{"formula": "CaIrIn6", "sg": "P4/mmm, no. 123", "xc": "ML-DFT (r2SCAN)", "interband imaginary permittivity ε″ at 0.5 eV": 59}
{"formula": "YRhAl4Ge2", "sg": "P4/mmm", "xc": "ML-DFT (r2SCAN)", "interband imaginary permittivity ε″ at 0.5 eV": 37.0}
{"formula": "Y2Zr2N3", "sg": "Cm, no. 8", "xc": "ML-DFT (r2SCAN)", "interband imaginary permittivity ε″ at 0.5 eV": 35.5}
{"formula": "Ca3Au2Ga9", "sg": "C2/m", "xc": "ML-DFT (r2SCAN)", "interband imaginary permittivity ε″ at 0.5 eV": 73}
{"formula": "La8Ni4SbAs3N4", "sg": "P21/m, no. 11", "xc": "ML-DFT (r2SCAN)", "interband imaginary permittivity ε″ at 0.5 eV": 10.7}
{"formula": "Ti3Zn3GePtAu5", "sg": "P31m, no. 157", "xc": "ML-DFT (r2SCAN)", "interband imaginary permittivity ε″ at 0.5 eV": 49}
{"formula": "Ba16InGa4Fe", "sg": "Imm2, no. 44", "xc": "ML-DFT (r2SCAN)", "interband imaginary permittivity ε″ at 0.5 eV": 35.7}
{"formula": "BaCaSc", "sg": "I4/mmm, no. 139", "xc": "ML-r2SCAN+rVV10", "interband imaginary permittivity ε″ at 0.5 eV": 55}
{"formula": "CuTa3S6", "sg": "P6322", "xc": "ML-DFT (r2SCAN)", "interband imaginary permittivity ε″ at 0.5 eV": 7.4}
{"formula": "Ca8Zn4CdCo2Pb3", "sg": "C2/m, no. 12", "xc": "ML-DFT (r2SCAN)", "interband imaginary permittivity ε″ at 0.5 eV": 46}
{"formula": "Nb2AlRh", "sg": "P4/mmm, no. 123", "xc": "ML-DFT (r2SCAN)", "interband imaginary permittivity ε″ at 0.5 eV": 60}
{"formula": "Tm2NiMn10", "sg": "Pbam, no. 55", "xc": "ML-DFT (r2SCAN)", "interband imaginary permittivity ε″ at 0.5 eV": 59}
{"formula": "TaNb15Cu2Ni6", "sg": "Cmmm, no. 65", "xc": "ML-DFT (r2SCAN)", "interband imaginary permittivity ε″ at 0.5 eV": 144}
{"formula": "Cr4SbPt22Au", "sg": "Fmmm, no. 69", "xc": "ML-DFT (r2SCAN)", "interband imaginary permittivity ε″ at 0.5 eV": 157}
{"formula": "In8RhGe3S4", "sg": "R-3m, no. 166", "xc": "ML-r2SCAN+rVV10", "interband imaginary permittivity ε″ at 0.5 eV": 19.5}
{"formula": "BaSrY2Ir", "sg": "P4/mmm", "xc": "ML-DFT (r2SCAN)", "interband imaginary permittivity ε″ at 0.5 eV": 38.0}
{"formula": "Y5ScZn6", "sg": "Cmmm, no. 65", "xc": "ML-DFT (r2SCAN)", "interband imaginary permittivity ε″ at 0.5 eV": 21.0}
{"formula": "Ti4C2SnAs", "sg": "P-6m2, no. 187", "xc": "ML-DFT (r2SCAN)", "interband imaginary permittivity ε″ at 0.5 eV": 48}
{"formula": "SiSnTe", "sg": "Pca21", "xc": "ML-r2SCAN+rVV10", "interband imaginary permittivity ε″ at 0.5 eV": 5.7}
{"formula": "Hf4IrAu3", "sg": "P4/mmm", "xc": "ML-DFT (r2SCAN)", "interband imaginary permittivity ε″ at 0.5 eV": 85}
{"formula": "Sr2ZrAg", "sg": "P21/m", "xc": "ML-DFT (r2SCAN)", "interband imaginary permittivity ε″ at 0.5 eV": 49}
{"formula": "CaCuGe3", "sg": "Cmmm, no. 65", "xc": "ML-DFT (r2SCAN)", "interband imaginary permittivity ε″ at 0.5 eV": 42.4}
{"formula": "InRuIr2", "sg": "P4/mmm", "xc": "ML-DFT (r2SCAN)", "interband imaginary permittivity ε″ at 0.5 eV": 90}
{"formula": "Pt3CuAg2", "sg": "R-3m, no. 166", "xc": "ML-DFT (r2SCAN)", "interband imaginary permittivity ε″ at 0.5 eV": 59}